A fitted model's guesses for materials that may not exist.

Calculations on RhSb₂O₆ (No. 42) with ML-r2SCAN yield a bulk modulus of 196 GPa.
Calculations on Al on Mg's site in MgCd3S4 (P-43m) with ML-HSE06 (remark: further charges may be stable) yield a (0/1+) level relative to the valence band maximum of 2.7 eV.
With ML-r²SCAN+rVV10, we obtain for C₁₀H₁₁ClCuN₄O (No. 2) a me* of 20 mₑ.
With ML-r²SCAN+rVV10, we obtain for Fd-3m MgCu2(111) on P63/mmc Pr(0001) (remark: this method failed a lab check) an ideal work of separation of 2.7 J/m^2.
With ML-r2SCAN, we obtain for Ir₃Nb on top of a-SiO₂ (remark: a learned potential made the glass; this method failed a lab check) an effective gate work function φm,eff of 4.5 eV.
With ML-r²SCAN+rVV10, we obtain for Fe (110)/W₂B (101) (remark: this method failed a lab check) an ideal work of separation of 5.0 J/m^2.
With ML-r²SCAN+D4, we obtain for PtAsSe₃ (No. 62) a bulk modulus of 41 GPa.
With an ML model of a dielectric-dependent hybrid+SOC, we obtain for the Ba₀.₅Ca₀.₅Zr₀.₅Hf₀.₅O₃/NaTaO₃ heterojunction, strained to NdGaO₃ (001) (remark: this method failed a lab check) a VBM of Ba₀.₅Ca₀.₅Zr₀.₅Hf₀.₅O₃ relative to NaTaO₃ of 0.1 eV.
Calculations on the H-terminated diamond (001)–PtSn interface with ML-r²SCAN with HSE06 band edges (remark: this method failed a lab check) yield an electron barrier height of 4.9 eV.
Calculations on cubic PbS (100) with a cubic YNi₂ (100) overlayer with ML-r²SCAN+rVV10 (remark: this method failed a lab check) yield an ideal work of separation of 2.2 J/m^2.
With ML-r²SCAN+rVV10, we obtain for triclinic HfZrO₄ (101) [baddeleyite (-101)] with a cubic SrTl (110) overlayer (remark: this method failed a lab check) an ideal work of separation of 1.3 J/m^2.
Calculations on the AlN (101̄0)–TiSi₂ interface with ML-r2SCAN yield an interface energy of 2.2 J/m^2.
Calculations on Oᵢ in BaPdO₃ (No. 12) with ML-r²SCAN with HSE06 band edges (remark: further charges may be stable) yield a (0/1+) level relative to the valence band maximum of 0.7 eV.
With ML-r²SCAN+rVV10 with HSE06 band edges, we obtain for monolayer WSe2 on Ca2N (remark: this method failed a lab check) an electron barrier height of 0.6 eV.
Calculations on Fm-3m Li2O(111) on Fd-3m Ge(111), fit 3 with ML-r²SCAN+rVV10 (remark: this method failed a lab check) yield an ideal work of separation of 0.5 J/m^2.
Calculations on hexagonal Ti (0001) with a hexagonal Hf (0001) overlayer, fit 2 with ML-r²SCAN+rVV10 (remark: this method failed a lab check) yield an ideal work of separation of 4.3 J/m^2.